Estimates only: a machine-learned model predicted what each named method would give, and no value below is a calculation or measurement. Some random noise has been added.

The interfacial dopant segregation energy for one Li atom in an interstitial position at the boundary between Si(001) and a film of BaGe6 (remark: an idealized interface), according to surrogate r2SCAN, is -0.6 eV.
Note on Sn at a site normally held by Si placed at the Rh-on-Si(111) interface (remark: an idealized interface): segregation energy (negative when the best interface site is more stable than a site inside the semiconductor) with surrogate r2SCAN is -0.2 eV.
If surrogate HSE06 is used for a complex of F at a site normally held by Si and one Cu atom in an interstitial position at nearest-neighbour separation in SiGe, ordered as zinc blende (the real alloy is random), the resulting pair binding energy (energy of the isolated neutral defects minus that of the neutral pair) is 2.1 eV.
Question: For the Sc_i defect at the interface that Si(001) forms with Ta (remark: an idealized interface), what is the segregation energy (energy change on moving the dopant from inside the semiconductor to its most stable interface site) in surrogate r2SCAN? Answer: about -2.4 eV.
For the Co-on-Sn substitution as a nearest neighbour of a single Cr interstitial in rutile SnO2 (remark: all defects neutral), the defect-pair binding energy expected from surrogate HSE06 is about 4.3 eV.
[surrogate r2SCAN] The bulk-to-interface segregation energy for an extra Sc atom between lattice sites in the interfacial region of YIn3/Si(110) (remark: an idealized interface) is -2.1 eV.
The total binding energy for the Sb2GaV complex in silicon (remark: all defects neutral), according to surrogate HSE06, is 4.58 eV.
Entry for substitutional Sn on the Ge site in the interfacial region of PdGe/Ge(111) (remark: an idealized interface): surrogate r2SCAN bulk-to-interface segregation energy = -1.0 eV.
The surrogate HSE06 value of the pair binding strength (energy by which the neutral pair lies below its separate neutral constituents) for SiGe, ordered as zinc blende (the real alloy is random) containing Y on the Ge sublattice and Bi on the Si sublattice as nearest neighbours is about 2.2 eV.
According to surrogate HSE06, the pair dissociation energy (energy needed to split the neutral pair into isolated neutral defects) for a single W interstitial and a single C atom replacing Ge side by side in SiGe, ordered as zinc blende (the real alloy is random) equals about 0.7 eV.
